Properties predicted by machine learning

Task: estimate the ML-r2SCAN result for tetragonal Zn2Ni15Sn3Ge4S3 in No. 129.
Answer: states at the Fermi level 0.38 per eV per atom

Task: estimate the ML-r2SCAN+rVV10 result for tetragonal La4InS3 in No. 139.
Answer: states at the Fermi level 0.37 per eV per atom

Q: What does ML-r2SCAN give for Ba12Ir2Au5 in C2/m?
A: The states at the Fermi level is 0.62 per eV per atom.

Task: estimate the ML-r2SCAN result for tetragonal MoIn2PtN in No. 123.
Answer: states at the Fermi level 0.40 per eV per atom

Q: What does ML-r2SCAN give for monoclinic Sc3Cr2Co7Pt10 in No. 12?
A: The states at the Fermi level is 0.58 per eV per atom.

Task: estimate the ML-r2SCAN result for trigonal ordered CoSi2.25Sn0.75Ge5 in No. 156.
Answer: states at the Fermi level 0.13 per eV per atom

Task: estimate the ML-r2SCAN result for orthorhombic SrPd3Sb in No. 74.
Answer: states at the Fermi level 0.33 per eV per atom

Task: estimate the ML-r2SCAN result for cubic Mg17Cd12 in No. 217.
Answer: states at the Fermi level 0.28 per eV per atom

Q: What does ML-r2SCAN+rVV10 give for orthorhombic La5Al2Mg2 in No. 64?
A: The states at the Fermi level is 1.0 per eV per atom.

Task: estimate the ML-r2SCAN result for hexagonal Cu4C2AsSe in No. 187.
Answer: states at the Fermi level 0.27 per eV per atom

Q: What does ML-r2SCAN give for TiIr2Ga2 in C2/m?
A: The states at the Fermi level is 0.37 per eV per atom.

Task: estimate the ML-r2SCAN result for monoclinic ordered PdGa0.5Al0.5 in No. 7.
Answer: states at the Fermi level 0.24 per eV per atom

Q: What does ML-r2SCAN give for tetragonal Y4SnP in No. 123?
A: The states at the Fermi level is 0.61 per eV per atom.

Task: estimate the ML-r2SCAN result for monoclinic Cu4Pt2Zn3 in No. 6.
Answer: states at the Fermi level 0.28 per eV per atom

Task: estimate the ML-r2SCAN result for tetragonal La4As3Sn16 in No. 123.
Answer: states at the Fermi level 0.45 per eV per atom

Q: What does ML-r2SCAN give for FeNi2PtAl4 in R-3m?
A: The states at the Fermi level is 0.39 per eV per atom.